## VMg$_{2}$P$_{2}$SO$_{11}$ in I4$_{1}$/a, tetragonal
ML-r2SCAN+U+rVV10 results
electron effective mass: 19.5 m_e

## UTc2Ni in I4/mmm, (001) surface
ML-DFT-r2SCAN results
adsorption energy of C by r2SCAN: 1.24 eV